# Neural-network predictions for possibly hypothetical materials

## YCu5Si3 [Cmcm]
ML-r2SCAN results
G-modulus: 55 GPa

## PtPd2La(1 1 0) slab [P4/mmm]
ML-r2SCAN results
E_surf: 1.32 J/m^2

## In8ZnMg5BaS19 [Pm]
ML-r2SCAN results
r2SCAN high-frequency relative permittivity: 5.52

## film of NiAl on β-Ga2O3(-201)
ML-r²SCAN with HSE06 band edges results
remark: this method failed a lab check
electron barrier height: -0.23 eV